# Approximate values from a learned model for possibly hypothetical materials

Compound, Space group, Method, Predicted minimum direct band gap [eV]
MgSe2Sn, "R-3m, No. 166", ML-r2SCAN, 0.98
Cd4KNb3O12, "Cc, No. 9", ML-HSE06, 4.05
Al3F5H4, "C2/c, No. 15", ML-HSE06, 6.84
Au2PdSe6Si2, "P21/m, No. 11", ML-HSE06, 1.81
As4GeSiSr2, "I-4, No. 82", ML-HSE06, 1.41
C10H8N6O4Tl2, "P21/c, No. 14", ML-HSE06, 3.49
niobium pentoxide (Nb2O5), "Fm-3m, No. 225", ML-HSEsol, 3.92
CsEu2KSb2, "P4mm, No. 99", ML-r2SCAN+rVV10, 0.32
Br6Cs2Si, "Fm-3m, No. 225", ML-r2SCAN+rVV10, 2.04
CaCrSb, "P-62m, No. 189", ML-HSE06, 0.78
AlCu6In2S12Y3, "C2/m, No. 12", ML-r2SCAN+U, 1.18
O8P2RaZr, "C2/m, No. 12", ML-r2SCAN, 5.00
Tl2CaPuO5, Immm, ML-HSE06, 2.38
AsCa6Cl3P2, "C2/m, No. 12", ML-HSE06, 2.29
BeCu2GeS4, "Pmn21, No. 31", ML-HSE06, 1.87
CoN3(PO4)6, P1, ML-HSE06, 2.33
BiCsMgTe3, "P21/m, No. 11", ML-r2SCAN+rVV10, 1.76
Ba2C6MgO18SrZn2, "P-1, No. 2", ML-HSE06, 6.56
S8SiSrV2, "C2/m, No. 12", ML-r2SCAN, 1.17
Ag2NiSiSeS3, P1, ML-r2SCAN, 0.77
CoH6MgNa, "F-43m, No. 216", ML-r2SCAN, 2.88
S4Te3Y4, "C2/m, No. 12", ML-r2SCAN+rVV10, 1.80
PbSe3Zn2, "F-43m, No. 216", ML-HSE06, 1.87
Al3H13Cl2Nb3OPt, P-1, ML-HSE06, 1.21